# Neural-network predictions for real and hypothetical materials (not first-principles results)

According to ML-r2SCAN+rVV10 on a learned potential's paths, V_{Ca} migration in CaTe [Fm-3m] (ion charge: 2, path: the easiest) has a migration barrier of 1.63 eV.